formula & space group & theory & result \\
\hline
ordered Sn0.5Ge0.5Te0.5Se0.5 & Cm & ML-DFT-r2SCAN & ε_∞ (r2SCAN) 24.7 \\
LiRhGeO4 & P2_1/m & ML-HSE06, on the structure from r²SCAN & ion-clamped dielectric constant from the HSE06 hybrid functional 4.20 \\
Ta2BiAsO8 & C2/m & ML-DFT-r2SCAN & electronic dielectric constant 5.67 \\
K2SnF8 & C2/m & ML-DFT-r2SCAN & electronic dielectric constant 1.92 \\